crystal; space group; theory; elastic shear modulus [GPa]
Y2MnO2Te2; P-4m2; ML-DFT (r2SCAN); 31.7
FrTaBr6; C2/c; ML-r²SCAN+rVV10; 7.4
CuYBaO3; #14; ML-DFT (r2SCAN); 34.4
Ba3Ge4; #71; ML-DFT (r2SCAN); 22.7
KLi4Ag3Cl12; Im-3; ML-r²SCAN+rVV10; 13.4
NbCu2RbTe4; #40; ML-DFT (r2SCAN); 9.1
GaCu7Y24O48; #1; ML-r²SCAN+U; 65
GaTi3C4; Pm-3m; ML-r²SCAN+rVV10; 154
Ni10Zn6Mg9Ge15; #63; ML-DFT (r2SCAN); 47.9
Rb2AgCuF8; Immm; ML-DFT (r2SCAN); 12.2
Sn8MnNi5; #216; ML-DFT (r2SCAN); 43.2
CaCuBN; P4/nmm; ML-DFT (r2SCAN); 69